Surrogate-model predictions

When P3121 IrGe4(10-11) on Immm Nb3B4(001) is calculated with ML-estimated r2SCAN+rVV10, the work of separation is 3.57 J/m².